Values estimated by a neural network (not first-principles results):

When Ir2ZnTe4 (Fd-3m) is calculated with ML-r²SCAN shifted to the HSE06 gap+SOC, the direct absorption at 589 nm is 26 per μm. When BeMn3Mg6O10 (I-42d) is calculated with ML-r²SCAN+U shifted to the HSE06 gap, the direct absorption at 589 nm is 0 per μm. When SbInSrBr6 (P312) is calculated with ML-r²SCAN+rVV10 shifted to the HSE06 gap, the direct absorption at 589 nm is 0 per μm. When NpCuBa2O6 (P2_1/c) is calculated with ML-r²SCAN shifted to the HSE06 gap, the direct absorption at 589 nm is 0 per μm. We ran ML-r²SCAN shifted to the HSE06 gap on Rb11AmCr2O22 (C2/m) and found that its direct absorption at 589 nm is 0 per μm. When U3CaNa4N8 (R-3m) is calculated with ML-r²SCAN shifted to the HSE06 gap, the direct absorption at 589 nm is 0 per μm. When Sr8P5Cl (I-4) is calculated with ML-r²SCAN+rVV10 shifted to the HSE06 gap, the direct absorption at 589 nm is 0 per μm. When LiN2BrO8 (C2/m) is calculated with ML-r²SCAN shifted to the HSE06 gap, the direct absorption at 589 nm is 0 per μm. We ran ML-r²SCAN+rVV10 shifted to the HSE06 gap on C2H6FNO4Se2 (P2_1/c) and found that its direct absorption at 589 nm is 0 per μm. We ran ML-r²SCAN+U shifted to the HSE06 gap on Al3HRuSe2O5 (Fd-3m) and found that its direct absorption at 589 nm is 0 per μm. When C7H10FN3O3S (P-1) is calculated with ML-r²SCAN+rVV10 shifted to the HSE06 gap, the direct absorption at 589 nm is 0 per μm. We ran ML-r²SCAN shifted to the HSE06 gap on AgSc7B24O48 (P1) and found that its direct absorption at 589 nm is 0 per μm. When (PO2)BCl4 (P21/c) is calculated with ML-r²SCAN+rVV10 shifted to the HSE06 gap, the direct absorption at 589 nm is 0 per μm. We ran ML-r²SCAN shifted to the HSE06 gap on KAgMg2F6 (C2/c) and found that its direct absorption at 589 nm is 0 per μm. When TlLi2RbF6 (R3) is calculated with ML-r²SCAN shifted to the HSE06 gap, the direct absorption at 589 nm is 0 per μm. We ran ML-r²SCAN shifted to the HSE06 gap+SOC on Mg2Pa2V2Sb2O17 (P-3) and found that its direct absorption at 589 nm is 0 per μm. When C16H14Ag4I5Te (Pc) is calculated with ML-r²SCAN+rVV10 shifted to the HSE06 gap, the direct absorption at 589 nm is 0 per μm. When ZnCoF4 (P21/c) is calculated with ML-r²SCAN+U shifted to the HSE06 gap, the direct absorption at 589 nm is 0 per μm. When V2O9Se2 (P2_1/c) is calculated with ML-r²SCAN shifted to the HSE06 gap, the direct absorption at 589 nm is 0 per μm. We ran ML-r²SCAN+rVV10 shifted to the HSE06 gap on FeTl2RbI4 (R3m) and found that its direct absorption at 589 nm is 0 per μm. When MoCdBe2O6 (Imm2) is calculated with ML-r²SCAN shifted to the HSE06 gap, the direct absorption at 589 nm is 0 per μm. When Pd2Lu2O5 (P4_2/m) is calculated with ML-r²SCAN shifted to the HSE06 gap, the direct absorption at 589 nm is 0 per μm. When H2RbLuCl6 (Fm-3m) is calculated with ML-r²SCAN+rVV10 shifted to the HSE06 gap, the direct absorption at 589 nm is 0 per μm. We ran ML-r²SCAN shifted to the HSE06 gap on Bi2La2O7 (Cm) and found that its direct absorption at 589 nm is 0 per μm.